Estimated by a model fitted to DFT

Formula, Functional, Remark, Ideal work of separation [J m⁻²]
P6/mmm NdGa2(0001) on R-3m Bi2Te3(0001), ML-predicted r²SCAN+rVV10, this method failed a lab check: work of separation, 1.75